Q: What does ML-r²SCAN+U give for Bi2 Cs4 Cu1 O12 Sc1 [C2/m]?
A: The C44 is 18.4 GPa.

Q: What does ML-r²SCAN+U give for F11 Mo2 Y1 [Ibam]?
A: The mean-field ordering temperature is 34 K.